Estimated by a model fitted to DFT

At the ML-predicted r2SCAN+rVV10 level, a film of orthorhombic V2B3(010) on cubic CrN(100) (remark: this method failed a lab check: work of separation) shows a work of interfacial separation of 4.5 J m⁻².
At the ML-predicted r2SCAN+rVV10 level, a film of AlB2-type ThNi2(0001) on hexagonal BaAg5(0001) shows a work of interfacial separation of 2.4 J m⁻².
At the ML-predicted r2SCAN+rVV10 level, a film of cubic LuMg(111) on hexagonal NbSe2(0001) shows a work of interfacial separation of 2.3 J m⁻².
According to ML-predicted r2SCAN+rVV10, a film of hexagonal WN(0001) on cubic VH2(111) has a work of interfacial separation of 5.4 J m⁻².